# A fitted model's guesses for known or invented materials (not calculations)

amorphous 87.6ZrO₂–9.3BaO–3.1La₂O₃ (mol%) by ML-r²SCAN+rVV10 (remark: a learned potential made the glass) -> energy of formation -3.65 eV/atom